Estimates, from a fitted model

For each compound: ML-estimated volume per atom [Å³ per atom]; ML-estimated Debye θ [K]
CaSbSe2F, 23.0, 219
Lu4AlSbS9, 21.5, 262
CdBa3O9Sb2, 14.80, 350
Cr4.2Mo2.8C3, 10.58, 589
Sr3TiAl2ZnO9, 12.39, 493
PdK2C4N4Cl2, 20.0, 191
MgAs10H4C4, 18.32, 245
Co4Y2Ba3B2Se15, 23.8, 215
Ba2NiO2Co2Te2, 20.5, 206
Cu2NaO3, 11.61, 325
GdRbCO3F2, 14.50, 309
CrK2H8Cl5O4, 15.36, 264
C7.96B0.04H7IO2Ru, 13.04, 221
NdCs3F6, 24.2, 177
Hg2WO5, 14.29, 209
Hf3K2Se4I3 (No. 14), 29.6, 154